A fitted model's guesses for real and hypothetical materials (not simulated directly).

MnRu5Si4 (space group P4/mmm)
functional: ML-DFT (r2SCAN)
wavelength at the reflectance minimum: 616 nm

CaV2O4 (space group Fd-3m), T = 300 K
functional: ML-r2SCAN+U
C_V per unit volume: 2.63 MJ/(m³ K)